Surrogate-model predictions

formula, symmetry, case, method, migration barrier [eV]
zinc-blende GaAs, F-43m, "diffusion of Ga-site W via Ga vacancies, doubly negative", ML-predicted DFT (r2SCAN), 2.22
TiO2, I41/amd, "Cu migration by the interstitial mechanism, anatase, charge +3", ML-DFT (r2SCAN), 1.12
Y2O3, Ia-3, "B migration by the interstitial mechanism, bixbyite, charge +3", ML-DFT (r2SCAN), 1.73
hexagonal La2O3, P-3m1, "diffusion of La-site Cu via La vacancies, net charge -5", estimated hybrid DFT (HSE06), 1.31
rhombohedral TaLiO3, R3c, "diffusion of interstitial Fe, triply positive", ML-predicted DFT (r2SCAN), 1.89
Ga2O3, C2/m, "Br migration by the interstitial mechanism, β-phase, charge +3", estimated DFT (r2SCAN), 0.64
orthorhombic YF3, Pnma, "diffusion of interstitial Te, doubly negative", estimated DFT (r2SCAN), 1.17
4H-SiC, P6_3mc, "diffusion of interstitial Mo, doubly positive", surrogate DFT (r2SCAN), 3.07
Si2N2O, Cmc21, "C migration by the interstitial mechanism, orthorhombic, charge -2", ML-predicted hybrid DFT (HSE06), 2.15
ZrO2, P21/c, "As migration by the interstitial mechanism, monoclinic, charge +3", ML-predicted hybrid DFT (HSE06), 2.58
bcc W, Im-3m, diffusion of W-site Na via W vacancies, ML-predicted DFT (r2SCAN), 2.05
rock-salt MgO, Fm-3m, "diffusion of interstitial Ag, net charge 0", estimated hybrid DFT (HSE06), 0.28